{"compound": "Fe/InGaAs2(001) metal-semiconductor junction", "method": "ML-r²SCAN", "specific interfacial energy [J m-2]": 3.20}
{"compound": "Ti5Ge3/Ge(111) metal-semiconductor junction", "method": "ML-r²SCAN", "specific interfacial energy [J m-2]": 0.94}
{"compound": "Y3Si5/α-Ga2O3(0001) metal-semiconductor junction", "method": "ML-r²SCAN", "specific interfacial energy [J m-2]": -4.07}
{"compound": "Ta2Ni/InAlP2(001) metal-semiconductor junction", "method": "ML-r²SCAN", "specific interfacial energy [J m-2]": 0.25}
{"compound": "Er/BAs(110) metal-semiconductor junction", "method": "ML-r²SCAN", "specific interfacial energy [J m-2]": -2.60}
{"compound": "V3Ir on AlSb(110)", "method": "ML-r²SCAN", "specific interfacial energy [J m-2]": 1.13}
{"compound": "AuGa/6H-SiC(000-1) metal-semiconductor junction", "method": "ML-r²SCAN", "specific interfacial energy [J m-2]": 1.56}
{"compound": "Y2C/Ge(111) metal-semiconductor junction", "method": "ML-r²SCAN", "specific interfacial energy [J m-2]": -1.01}
{"compound": "ScSi on GaN(000-1)", "method": "ML-r²SCAN", "specific interfacial energy [J m-2]": -0.35}
{"compound": "PdSb2 on 4H-SiC(000-1)", "method": "ML-r²SCAN", "specific interfacial energy [J m-2]": 1.70}
{"compound": "PtSi on 6H-SiC(000-1)", "method": "ML-r²SCAN", "specific interfacial energy [J m-2]": 1.33}
{"compound": "Lu/N-terminated diamond(110) metal-semiconductor junction", "method": "ML-r²SCAN", "specific interfacial energy [J m-2]": 2.78}
{"compound": "NiSi on AlN(10-10)", "method": "ML-r²SCAN", "specific interfacial energy [J m-2]": 2.19}
{"compound": "MgY/H-terminated diamond(111) metal-semiconductor junction", "method": "ML-r²SCAN", "specific interfacial energy [J m-2]": -0.07}
{"compound": "MgAu/diamond(111) metal-semiconductor junction", "method": "ML-r²SCAN", "specific interfacial energy [J m-2]": 3.67}
{"compound": "WRh3/O-terminated diamond(110) metal-semiconductor junction", "method": "ML-r²SCAN", "specific interfacial energy [J m-2]": 1.33}